Estimates for ideal, clean interfaces

* CaSc2O4(001) covered by HfC(100): ML-predicted r2SCAN+rVV10 (remark: this method failed a lab check: work of separation) ideal work of separation (W_sep) 1.71 J/m^2
* Pm-3m NbIr3(100) on Fddd TiSi2(111): ML-predicted r2SCAN+rVV10 ideal work of separation (W_sep) 4.99 J/m^2
* Ca2Si(011) covered by TbHg(110): ML-predicted r2SCAN+rVV10 (remark: this method failed a lab check: work of separation) ideal work of separation (W_sep) 1.5 J/m^2
* Ru5Si3(010) covered by ScSi(010): ML-predicted r2SCAN+rVV10 ideal work of separation (W_sep) 4.05 J/m^2
* P-1 Nb2Se9(010) on Fdd2 Ba3P4(010): ML-predicted r2SCAN+rVV10 ideal work of separation (W_sep) 0.88 J/m^2
* hexagonal BN(0001) covered by AlF3(10-11): ML-predicted r2SCAN+rVV10 ideal work of separation (W_sep) 0.2 J/m^2
* NdAlO3(0001) covered by LaZn(111): ML-predicted r2SCAN+rVV10 (remark: this method failed a lab check: work of separation) ideal work of separation (W_sep) 1.69 J/m^2
* MoGe2(100) covered by YCu5(0001): ML-predicted r2SCAN+rVV10 ideal work of separation (W_sep) 3.15 J/m^2
* Lu2Si2O7(010) covered by TaB2(10-11): ML-predicted r2SCAN+rVV10 (remark: this method failed a lab check: work of separation) ideal work of separation (W_sep) 0.83 J/m^2
* PrCd(100) covered by CoSi2(110): ML-predicted r2SCAN+rVV10 ideal work of separation (W_sep) 3.06 J/m^2
* YFeO3(100) covered by Na2Te(110): ML-predicted r2SCAN+rVV10 ideal work of separation (W_sep) 1.25 J/m^2
* WN(10-10) covered by LiPd(0001): ML-predicted r2SCAN+rVV10 ideal work of separation (W_sep) 2.71 J/m^2